A fitted model's guesses (not first-principles results)

| compound | symmetry | case | functional | remark | result |
|---|---|---|---|---|---|
| ZrSiSe–single-layer MoSSe (Se side down) interface | - | - | ML-r2SCAN+rVV10 with HSE06 band edges | this method failed a lab check | electron Schottky barrier 1.35 eV |
| Mo(110) (Im-3m) deposited on Dy2O3(110) (Ia-3) | - | - | ML-r2SCAN+rVV10 with HSE06 band edges | this method failed a lab check; 4f levels left out | electron Schottky barrier 1.50 eV |
| Ru3(PO4)(P2O7) | #14 | - | ML-r2SCAN+U | - | G-modulus 55 GPa |
| glassy Ba-doped ZrO2 (10 cation % Ba) | - | - | ML-r2SCAN+rVV10 | a learned potential made the glass | E 121 GPa |
| Np6CoSb3Te2Se6 | P-43m | - | ML-r2SCAN | - | bulk modulus 64 GPa |
| NaLi6SbO6 | #166 | - | ML-r2SCAN | - | G-modulus 64 GPa |
| Ca2CdHfS5 | Cmc21 | - | ML-r2SCAN | - | average electron effective mass 0.63 mₑ |
| TiSi2(111) (Fddd) with a Tl(10-11) (P6_3/mmc) overlayer | - | - | ML-r2SCAN+rVV10 | this method failed a lab check | ideal work of separation (W_sep) 1.18 J m-2 |
| CaHf4ZnTe2O14 | P-1 | (001) surface | ML-r2SCAN+rVV10 | - | E_surf 0.62 J m-2 |
| interface between Ni2B and AlAs(001) | - | - | ML-r2SCAN | - | interfacial energy σ 1.36 J m-2 |
| InGaAs (93.75% In)–AlGaAs (62.5% Al) heterointerface on a (001) GaAs substrate | - | - | ML-HSE06+SOC | this method failed a lab check | valence band offset (In0.9375Ga0.0625As relative to Al0.625Ga0.375As) 0.66 eV |
| Mg2SnSiN4 | #31 | Si_Sn–Sn_Si double antisite, charge: 0 | ML-r2SCAN | - | formation energy of a close antisite pair 1.40 eV |